## amorphous Zr42Cr33Ta25 oxide
ML-r2SCAN+rVV10 results
remark: a learned potential made the glass
formation energy relative to the pure elements: -3.0 eV/atom

## amorphous Ge19S57B18Se6
ML-r2SCAN+rVV10 results
remark: a learned potential made the glass
formation energy relative to the pure elements: -0.4 eV/atom

## a-B2O3-P2O5 (molar ratio 79:21)
ML-r2SCAN+rVV10 results
remark: a learned potential made the glass
formation energy relative to the pure elements: -2.5 eV/atom

## amorphous Hf66Ca34 oxynitride with 48% N
ML-r2SCAN+rVV10 results
remark: a learned potential made the glass
formation energy relative to the pure elements: -2.6 eV/atom

## amorphous Au56Te24Sr20 oxide
ML-r2SCAN+rVV10 results
remark: a learned potential made the glass
formation energy relative to the pure elements: -1.3 eV/atom

## a-Sb43Ge32Se25
ML-r2SCAN+rVV10 results
remark: a learned potential made the glass
formation energy relative to the pure elements: 0.0 eV/atom

## a-Te89Sb6Ge5
ML-r2SCAN+rVV10 results
remark: a learned potential made the glass
formation energy relative to the pure elements: 0.1 eV/atom

## amorphous Fe46Zr41B13
ML-r2SCAN results
remark: a learned potential made the glass
formation energy relative to the pure elements: 0.0 eV/atom

## amorphous As42Se30Te18S10
ML-r2SCAN+rVV10 results
remark: a learned potential made the glass
formation energy relative to the pure elements: 0.0 eV/atom

## a-PbO-Ta2O5 (molar ratio 75:25)
ML-r2SCAN+rVV10 results
remark: a learned potential made the glass
formation energy relative to the pure elements: -2.2 eV/atom

## a-Ga2O3-Sc2O3 (molar ratio 67:33)
ML-r2SCAN+rVV10 results
remark: a learned potential made the glass
formation energy relative to the pure elements: -2.6 eV/atom

## amorphous Ga51In49 oxide
ML-r2SCAN+rVV10 results
remark: a learned potential made the glass
formation energy relative to the pure elements: -1.9 eV/atom

## a-Se55Sb36As9
ML-r2SCAN+rVV10 results
remark: a learned potential made the glass
formation energy relative to the pure elements: -0.1 eV/atom

## a-C0.75H0.25 (1.990 g/cc)
ML-r2SCAN+rVV10 results
remark: a learned potential made the glass
formation energy relative to the pure elements: 0.3 eV/atom

## a-C62Ga26H6N6 (2.289 g/cc)
ML-r2SCAN+rVV10 results
remark: a learned potential made the glass
formation energy relative to the pure elements: 0.3 eV/atom

## amorphous Ge25Si31P7Te37
ML-r2SCAN+rVV10 results
remark: a learned potential made the glass
formation energy relative to the pure elements: 0.1 eV/atom